Machine-learning estimates, not calculations

zinc-blende GaP, nearest-neighbor pair of substitutional indium on the gallium sublattice and beryllium replacing a gallium atom; ML-estimated HSE06; binding energy associated with Be_Ga(-1) + In_Ga(0) → Be_Ga–In_Ga(-1) 0.05 eV
diamond-cubic Ge, In_Ge-O_Ge complex; ML-predicted HSE06 (remark: shallow levels aren't counted); +1/0 ionization level above the VBM 0.42 eV
rock-salt MgO, first-neighbour pair formed by Zn substituting for Mg and F at a site normally held by O; estimated HSE06 (remark: shallow levels aren't counted); thermodynamic charge transition level (0/-1) from the valence band 6.42 eV
α-Al2O3, C on O's site next to interstitial Fe; ML-estimated HSE06; equilibrium binding energy at the conduction band's bottom 0.85 eV
LiTaO3 (R3c), migration of interstitial Co, rhombohedral, charge +2; ML-predicted r2SCAN; activation energy for migration 1.94 eV
ferroelectric orthorhombic HfO2, Ta_Hf-Cu_i pair; surrogate HSE06 (remark: shallow levels aren't counted); energy of the -1/-2 transition above the valence band top 5.12 eV
cuprite Cu2O, Zn_Cu-Zr_Cu complex; ML-predicted HSE06; binding energy (positive if they attract) (between neutral defects) 0.67 eV
zinc-blende GaAs, Al_Ga-Be_Ga complex; estimated HSE06; binding energy (positive if they attract) (Al_Ga(0) + Be_Ga(-1) → Al_Ga–Be_Ga(-1)) -0.02 eV
diamond cubic Si (Fd-3m), P_Si substitutional defect immediately neighbouring the Ge-on-Si substitution; ML-estimated HSE06; binding energy of the pair in charge state +1 -0.01 eV
quartz-type GeO2, S_O-V_Ge complex; ML-predicted HSE06 (remark: shallow levels aren't counted); +2/+1 thermodynamic level (from VBM) 2.68 eV
Sc2O3 (Ia-3), vacancy-mediated Ta diffusion, bixbyite, on Sc's site, paired with a vacancy of Sc, charge -1; surrogate HSE06; kinetic barrier to long-range diffusion 3.51 eV
baddeleyite (ZrO2), Nb substituting for Zr and one Nb atom in place of a host Zr atom on neighbouring sites; ML-HSE06; binding energy (positive if they attract) (Nb_Zr(0) + Nb_Zr(+1) → Nb_Zr–Nb_Zr(+1)) 0.11 eV
wurtzite ZnO, Mn substituting for Zn and an interstitial Fe atom on neighbouring sites; ML-estimated HSE06 (remark: shallow levels aren't counted); transition level for +2/+1 relative to the VBM 1.27 eV
beta-Ga2O3 (C2/m), Zn_Ga substitutional defect as a nearest neighbour of Mo on the Ga sublattice; ML-estimated HSE06; association energy for Mo_Ga(+2) + Zn_Ga(-1) → Mo_Ga–Zn_Ga(+1) 0.92 eV
zinc-blende CdTe, interstitial H atom with the Mn-on-Cd substitution as its nearest neighbour; ML-predicted HSE06 (remark: shallow levels aren't counted); thermodynamic +1/0 level above the valence band 0.75 eV
InGaZnO4 (P2/m), Sb_Zn-Sr_Ga pair, an ordered alloy; ML-estimated HSE06 (remark: shallow levels aren't counted); +2/0 level relative to the VBM 2.39 eV
fcc Ag, vacancy-assisted Sc on Ag sites (with V_Ag); ML-predicted r2SCAN; long-range migration barrier 0.64 eV
HfZrO4 (Pc), complex of an Ag_Zr substitution and Si substituting for Zr, an ordered alloy; ML-HSE06 (remark: shallow levels aren't counted); ε(+1/0) above the valence band maximum 0.64 eV
HfSiO4 (I41/amd), substitutional Te on the O sublattice beside As replacing a Si atom; ML-HSE06 (remark: shallow levels aren't counted); +5/+3 ionization level above the VBM 0.34 eV
β-Si3N4, yttrium in place of one silicon atom beside calcium on the silicon site; ML-predicted HSE06; binding energy of the -3 complex -0.98 eV
ZrSiO4 (I41/amd), vacancy-assisted S on O sites (with V_O) in the 0 charge state, zircon-type; ML-estimated r2SCAN; energy barrier for diffusion (excluding formation) 4.01 eV
zinc-blende AlAs, N_As–V_As pair with charge 0; ML-r2SCAN; migration barrier 2.65 eV
fluorite CaF2, 1NN complex of a single K interstitial with the Te-on-F substitution; surrogate HSE06; binding energy (positive if they attract) (Te_F(+1) + K_i(+1) → Te_F–K_i(+2)) 0.02 eV
bulk hexagonal BN, vacancy of N next to interstitial Cl; ML-estimated HSE06 (remark: shallow levels aren't counted); -1/-2 thermodynamic level below the CBM 0.23 eV
orthorhombic Si2N2O, single B atom replacing Si next to the Cu interstitial; ML-estimated HSE06; binding energy of the 0 complex 1.4 eV
zinc-blende SiGe (F-43m), Ru on Si's site next to interstitial O, an ordered alloy; estimated HSE06; pair binding energy for a Fermi level at the valence band's top 0.24 eV
zinc-blende ZnS (F-43m), H_i interstitial beside a Mo_Zn substitution; ML-predicted HSE06; binding energy for E_F pinned at the conduction band's bottom 0.39 eV
bixbyite Y2O3, single P atom replacing O directly beside Be at an interstitial site; surrogate HSE06; pair binding energy (P_O(+1) + Be_i(+2) → P_O–Be_i(+3)) -0.04 eV
zinc-blende GaSb, Br_Sb-Zn_Ga pair; ML-predicted HSE06; binding energy (attraction positive) for Br_Sb(+1) + Zn_Ga(-1) → Br_Sb–Zn_Ga(0) 0.52 eV
wurtzite GaN (P63mc), nearest-neighbour pair of substitutional Y on the Ga site and Mg occupying one Ga site; ML-HSE06; energy lowering upon pairing, Mg_Ga(0) + Y_Ga(0) → Mg_Ga–Y_Ga(0) 0.08 eV
alpha-quartz SiO2, nearest-neighbour pair of a single N atom replacing O and the O interstitial; ML-estimated HSE06 (remark: shallow levels aren't counted); E(+2/+1) − E_VBM 0.43 eV
4H-SiC, substitutional C on the Si sublattice next to an extra, interstitial Cl atom; estimated HSE06 (remark: shallow levels aren't counted); charge transition level (+1/-1) below the conduction band minimum 0.44 eV